Estimates for ideal, clean interfaces

formula & theory & remark & interfacial work of separation [J/m^2] \\
\hline
Pm$\bar{3}$m YAg (110)/Fm$\bar{3}$m Au (111) junction & surrogate r²SCAN+rVV10 & - & 2.88 \\
I$\bar{4}$ ZnIn$_{2}$Se$_{4}$ (100)/Ima2 Sr$_{2}$In$_{2}$O$_{5}$ (100) junction & surrogate r²SCAN+rVV10 & - & 1.25 \\
P2$_{1}$/c Pd$_{7}$Se$_{2}$ (001)/Pnma PtGe (011) junction & surrogate r²SCAN+rVV10 & - & 2.45 \\
Cmcm Fe$_{3}$Al$_{2}$Si$_{4}$ (010)/P2$_{1}$/m MoTe$_{2}$ (001) junction & surrogate r²SCAN+rVV10 & - & 0.94 \\
R3m GeTe (11$\bar{2}$0)/R$\bar{3}$m Sr$_{2}$NBr (0001) junction & surrogate r²SCAN+rVV10 & - & 0.19 \\
Pm$\bar{3}$m BaZrO$_{3}$ (100)/F$\bar{4}$3m CdTe (100) junction & surrogate r²SCAN+rVV10 & - & 0.61 \\
I4/mcm Nb$_{5}$Ge$_{3}$ (110)/Pm$\bar{3}$m VRh$_{3}$ (100) junction & surrogate r²SCAN+rVV10 & - & 4.75 \\
P6$_{3}$/mmc VP (10$\bar{1}$0)/P2$_{1}$3 FeSi (100) junction & surrogate r²SCAN+rVV10 & this method failed a lab check: work of separation & 3.19 \\
F$\bar{4}$3m SiC (100)/F$\bar{4}$3m TaRuSb (100) junction & surrogate r²SCAN+rVV10 & - & 4.45 \\
Pnma TiB (101)/R$\bar{3}$m Ba$_{3}$Nb$_{2}$O$_{8}$ (01$\bar{1}$2) junction & surrogate r²SCAN+rVV10 & this method failed a lab check: work of separation & 1.69 \\
I4/m Ti$_{5}$Te$_{4}$ (110)/Cmcm YGe (010) junction & surrogate r²SCAN+rVV10 & - & 1.08 \\
Cmcm ZrSi (001)/P$\bar{6}$m2 WN (0001) junction & surrogate r²SCAN+rVV10 & - & 4.88 \\
P6/mmm NbAu2(11-20) on R-3 TiNb3O6(10-11) & surrogate r²SCAN+rVV10 & this method failed a lab check: work of separation & 1.6 \\
P4$_{2}$/n Hf$_{3}$Ge (110)/C2/m Ni$_{3}$Sn$_{4}$ (100) junction & surrogate r²SCAN+rVV10 & - & 3.79 \\
Fm$\bar{3}$m K$_{2}$Te (111)/R$\bar{3}$m YOF (0001) junction & surrogate r²SCAN+rVV10 & - & 0.19 \\
Pnma SrNbO3(101) on Pm-3m TiRe(100) & surrogate r²SCAN+rVV10 & - & 3.18 \\